| Crystal | Theory | Remark | Result |
|---|---|---|---|
| Sb(0001) on top of SrMoO4(112) | ML-r2SCAN+rVV10 with HSE06 band edges | - | n-type Schottky barrier height 1.27 eV |
| In0.75Al0.25As0.1875P0.8125/In0.625Al0.1875Ga0.1875As heterostructure on a (001) GaAs substrate | ML-HSE06+SOC | this method failed a lab check | valence band offset E_v(In0.75Al0.25As0.1875P0.8125) − E_v(In0.625Al0.1875Ga0.1875As) -0.48 eV |